Machine-learning estimates, not calculations

surrogate HSE06 run on monoclinic HfO2, interstitial Li next to interstitial O (remark: shallow levels aren't counted) finished: transition level above valence band (+2/+1) = 0.6 eV